These calculated values have been blurred a little, so none is exact

| crystal | case | method | remark | result |
|---|---|---|---|---|
| β-Ga2O3 | nearest-neighbor pair of an O vacancy and Ge replacing a Ga atom | approximate HSE06 | - | neutral binding energy 0.55 eV |
| alpha-Al2O3 | Ga_Al-Zr_Al pair | approximate HSE06 | some electrons of Ga_Al–Zr_Al(-2) may be the host's own; some electrons of Ga_Al(-2) may be the host's own | binding energy for E_F pinned at the conduction band's bottom 0.44 eV |